* Ca4Sb2O (space group I4/mmm), Sn on Sb's site, in the growth that favours it most: ML-r²SCAN+rVV10 with HSE06 band edges (remark: further charges may be stable) formation energy with Fermi level in mid gap 0.38 eV